Surrogate-model predictions

Zr(0001) on LiYF4(101) (scheelite structure)
functional: ML-r²SCAN+rVV10
remark: this method failed a lab check: a work of adhesion's change between two substrates
interfacial cleavage energy: 0.86 J/m²

Al3Sc(111) on B-ended AlB2(0001) (aluminium diboride structure)
functional: ML-r²SCAN+rVV10
remark: this method has passed no lab check, and failed one on pairs that react
interfacial cleavage energy: 3 J/m²

Zr3Te(100)/ZnAl2O4(100) interface
functional: ML-r²SCAN+rVV10
remark: this method failed a lab check: work of separation
work of separation (WoS): 3.16 J/m²

Rh(111)/CuAl2(110) interface
functional: ML-r²SCAN+rVV10
work of separation (WoS): 4.77 J/m²

Pnma Ni2Ge(100) on I-4 Ti3Ge(110)
functional: ML-r²SCAN+rVV10
work of separation (WoS): 3.23 J/m²

YbIn(110)/ScN(100) interface
functional: ML-r²SCAN+rVV10
remark: this method failed a lab check: work of separation
work of separation (WoS): 1.39 J/m²

Zr3Te(100)/Nb2GaC(0001) interface
functional: ML-r²SCAN+rVV10
work of separation (WoS): 3.33 J/m²

PrHg(111)/PbTe(110) interface
functional: ML-r²SCAN+rVV10
remark: this method failed a lab check: work of separation
work of separation (WoS): 1.54 J/m²

I4/mmm BaO2(110) on R-3m CdCl2(0001)
functional: ML-r²SCAN+rVV10
work of separation (WoS): 0.32 J/m²

Y2C3(100)/Ni3Ge(100) interface
functional: ML-r²SCAN+rVV10
work of separation (WoS): 3.66 J/m²

R-3m Sb2Te3(0001) on Fm-3m SrCl2(111)
functional: ML-r²SCAN+rVV10
work of separation (WoS): 0.19 J/m²

NdCd(100)/Ru2Si(100) interface
functional: ML-r²SCAN+rVV10
work of separation (WoS): 4.6 J/m²

Pm-3m NbIr3(100) on Pm-3m CuAu3(100)
functional: ML-r²SCAN+rVV10
work of separation (WoS): 5.06 J/m²

NbGe2(0001)/Cu3Al(021) interface
functional: ML-r²SCAN+rVV10
work of separation (WoS): 3.03 J/m²

Ru2Si(010)/LiO(0001) interface
functional: ML-r²SCAN+rVV10
remark: this method failed a lab check: work of separation
work of separation (WoS): 1.06 J/m²

NiS(10-11)/YPd3(100) interface
functional: ML-r²SCAN+rVV10
work of separation (WoS): 2.68 J/m²